Crystal	Symmetry	System	Functional	Remark	Result
CuCd2BS4	Pmn21	(010) surface	ML-r²SCAN+rVV10	-	ionization potential 5.5 eV
Pt2InSb	Pbcm	-	ML-r²SCAN	-	plasma frequency 5.6 eV
Fm-3m Au(111) on P63/mmc SrCuAs(11-20), fit 4	-	-	ML-r²SCAN+rVV10 with HSE06 band edges	this method failed a lab check	electron barrier 0.5 eV
Cu3Zn2O5	P4_2/mmc	-	ML-r²SCAN	-	static dielectric constant 10
SiO2/HfO2 (amorphous, oxide dipole layer with W/Zr = 50/50)	-	-	ML-r²SCAN	a learned potential made the glass; this method failed a lab check; the HfO2 is largely crystalline	threshold shift -0.15 V
Cs2PO3F	Pnma	Cs_F defect	ML-DD-RSH-CAM	further charges may be stable	transition level above valence band (0/-1) 7.8 eV
Pa3Tc2CoSn3	P-62m	-	ML-r²SCAN	-	bulk modulus 144 GPa
ordered Hg0.5Cd0.5Te	P-4m2	Hf_Cd defect, growth conditions most conducive to defect formation	ML-r²SCAN+rVV10 with HSE06 band edges	further charges may be stable	formation energy with Fermi level in mid gap 1.0 eV
Pd(001) on BaO-ended BaTiO3(001) (cubic perovskite structure)	-	-	ML-r²SCAN+rVV10	this method failed a lab check	work of separation 1.0 J/m²
glassy Ga0.39Sn0.35Zn0.19Si0.07O1.615	-	-	ML-r²SCAN+rVV10	a learned potential made the glass	formation energy -1.9 eV/atom
Cu(001)/orthorhombic perovskite-structured CaTiO3(001)	-	-	ML-r²SCAN+rVV10 with HSE06 band edges	-	electron barrier 0.2 eV
Y2PbO4	Pbam	temperature: 300 K	ML-r²SCAN	-	isotopically pure lattice thermal conductivity 4 W/(m K)
Al2Rh3Ni	R-3m	-	ML-r²SCAN	-	estimated band gap 0.0 eV
RbKAgSeCl	Cmc21	-	ML-QSGW	-	estimated band gap 2.7 eV
amorphous Fe76N9H15 at 2.283 g/cm³	-	-	ML-r²SCAN	a learned potential made the glass	static dielectric constant 13
Tb5CdSe4	I4/m	(3 1 0) surface	ML-r²SCAN+rVV10	-	surface energy 0.8 J/m²
RuAsS	P2_1/c	Br_S defect	ML-DD-RSH-CAM	further charges may be stable	transition level above valence band (+1/0) 0.7 eV
crystalline Mo3AlN4 gate on a-ZrO2	-	-	ML-r²SCAN	a learned potential made the glass	unrelaxed work of separation 2.5 J/m²
Co3Ir gate on a-SiO2	-	-	ML-r²SCAN	a learned potential made the glass; this method failed a lab check	effective work function 4.4 eV
HfRu on amorphous SiO2	-	-	ML-r²SCAN	a learned potential made the glass	unrelaxed work of separation 2.3 J/m²
Ba2SrAl2Ge2	Immm	(0 1 1) surface	ML-r²SCAN	-	surface energy 0.7 J/m²
SrSnO3/KTaO3 heterojunction on a (001) PbSn0.5Ti0.5O3 substrate	-	-	an ML model of a dielectric-dependent hybrid with spin–orbit coupling	this method failed a lab check	electron barrier from the first layer into the second -0.3 eV
Sc2Ge2O7	P21/c	interstitial Cl	an ML model of the study of a defect (r²SCAN, against HSE06's band edges, with one trapped carrier's self-interaction removed)	further charges may be stable	defect's formation energy in mid-gap, under the growth that favours it 3.2 eV
Ni4Be2GeSi	P4/mmm	(0 0 1) surface	ML-r²SCAN	-	surface energy 1.8 J/m²